Values estimated by a neural network (not simulated directly):

We ran ML-r2SCAN meta-GGA on CuPtFeZr in Pmm2, #25 and found that its plasma frequency is 3.4 eV.
When OsCu2Mg2Tb3O11 in P1, #1 (at 300 K) is calculated with ML-r2SCAN meta-GGA, the isotopically pure lattice thermal conductivity is 4 W/(m K).